tetragonal Ga4SnSb2Te (space group I-42m), N interstitial defect (N_i) by an ML model of the study of a defect (r2SCAN+rVV10, against HSE06's band edges) (remark: further charges may be stable) => formation energy of the defect with the Fermi level at mid-gap, under growth conditions that favour it 3.27 eV
V2ZnSe3 (space group Pnma), Zn vacancy by an ML model of the study of a defect (r2SCAN+rVV10, against HSE06's band edges) (remark: further charges may be stable) => formation energy of the defect with the Fermi level at mid-gap, under growth conditions that favour it -0.10 eV